Read every value below as a machine-learned estimate of what the stated method would give, not as a calculation or measurement. Some random noise has been added.

Q: What is the estimated r2SCAN relaxed separation work (lower of the values for leaving the impurity on the film or on the substrate) for the Au(111)/Mo-ended Mo$_{2}$B(001) junction incorporating 1.2e15 oxygen atoms per square centimetre (remark: not checked against measurements)? A: about 0.2 J/m2.
The estimated r2SCAN functional places the segregation energy (dopant energy at the best interface site minus that inside the semiconductor) for an extra manganese atom between lattice sites at the junction of TiNi$_{2}$Ga (relaxed from COD 1522461) and Ge(110) (remark: an idealized interface) at -2.71 eV.
Going by estimated r2SCAN+rVV10, the impurity-modified work of separation for a film of Al(001) on Al-ended AlB$_{2}$(0001) with 2.1e14 chlorine atoms per square centimetre at the interface (remark: this method has passed no lab check, and failed one on pairs that react) should be 1.2 J/m2.
The entry for the Pt(001)/IrO$_{2}$(100) stack with an amount of carbon equivalent to 1/3 ML between the layers (remark: not checked against measurements) records the estimated r2SCAN relaxed work of adhesion as 1.8 J/m2.
Within the estimated r2SCAN approximation, the separation energy per unit area (after relaxation, impurity kept on the side that minimizes the energy) for the Rh(111)/LiTaO$_{3}$(10-10) boundary decorated with fluorine at a coverage of 0.17 ML (remark: not checked against measurements) takes the value about 0.82 J/m2.
As for Ba on Si's site next to interstitial Ru in diamond cubic Si (Fd-3m), the pair binding energy (energy cost of separating the pair) for neutral defects with estimated HSE06 comes out at about 2.6 eV.
Turning to one nitrogen atom in place of a host Si atom located at the Si(111)/VRh$_{3}$ (relaxed from COD 1523066) boundary (remark: an idealized interface), the estimated r2SCAN interfacial dopant segregation energy amounts to about -1.9 eV.
Using estimated HSE06, we find that the complex binding energy (energy released on pairing) for neutral defects for the Pt–Cu complex (Pt_Si–Cu_i) in 4H-carborundum is 2.76 eV.
